Surrogate-model predictions

[ML-predicted HSE06] ZB InP, Na_In-Zn_In complex: pair binding energy (Na_In(-2) + Zn_In(-1) → Na_In–Zn_In(-3)) = -0.55 eV
[estimated HSE06] monoclinic ZrO2, Ta-on-Zr substitution adjacent to the Sr-on-Zr substitution: stabilization energy of the pair in Sr_Zr(0) + Ta_Zr(+1) → Sr_Zr–Ta_Zr(+1) = 0.13 eV